compound  space group  system  functional  remark  result
non-crystalline Ca$_{0.9}$Ti$_{0.1}$O$_{1.1}$  -  -  ML-r2SCAN with HSE06's shift  a learned potential made the glass; this method failed a lab check  estimated Tauc gap energy E$_{T}$ 4.4 eV
Y$_{2}$CaO  P4/nmm  -  ML-r²SCAN  -  E$_{f}$ -1.5 eV atom⁻¹
SrMg$_{2}$N$_{2}$(0001) on a Ca$_{3}$BN$_{3}$(110) substrate  -  -  ML-r2SCAN+rVV10 with HSE06 band edges  -  hole barrier from SrMg$_{2}$N$_{2}$ into Ca$_{3}$BN$_{3}$ -0.5 eV
CsRbAgP  P2$_{1}$/m  -  ML-r2SCAN+rVV10  -  m$_{e}$* 0.4 m₀
interface of In$_{0.3125}$Ga$_{0.6875}$As$_{0.5625}$Sb$_{0.4375}$ with In$_{0.3125}$Al$_{0.6875}$As$_{0.3125}$Sb$_{0.6875}$ (substrate: In$_{0.3125}$Ga$_{0.6875}$As(001))  -  -  ML-HSE06 + SOC  this method failed a lab check  electron barrier from In$_{0.3125}$Ga$_{0.6875}$As$_{0.5625}$Sb$_{0.4375}$ into In$_{0.3125}$Al$_{0.6875}$As$_{0.3125}$Sb$_{0.6875}$ 0.4 eV
SrTi$_{2}$O$_{5}$  Pnma  -  ML-r2SCANh  -  low-frequency dielectric constant 16
Dy6Pd2Al  Immm  -  ML-r²SCAN  -  bulk modulus B$_{0}$ 63 GPa
I4/mmm HfH2(101) on P63/mmc Mg(0001)  -  -  ML-r2SCAN+rVV10  this method failed a lab check  interface separation energy 1.5 J m-2
non-crystalline Sn$_{0.26}$Ge$_{0.26}$Te$_{0.48}$  -  -  ML-r2SCAN+rVV10  a learned potential made the glass  density 5.8 g/cc
Ca0.5Pb0.5Zr0.5Sn0.5O3/NaTaO3 on KNbO3(001)  -  -  an ML model of a dielectric-dependent hybrid + SOC  this method failed a lab check  electron barrier from Ca$_{0.5}$Pb$_{0.5}$Zr$_{0.5}$Sn$_{0.5}$O$_{3}$ into NaTaO$_{3}$ -1.3 eV
Ge$_{3}$O$_{4}$  P4$_{2}$/mbc  Cl dopant on an O site (ClO)  ML-HSE  further charges may be stable  transition level ε(+/0) measured from the VBM 2.3 eV
TaSn  P4/nmm  (110) surface  an ML model of the study of adsorption in HSE06+D4 (starting from r2SCAN's structures)  -  ΔE$_{ads}$ of O (HSE06-D4) -2.0 eV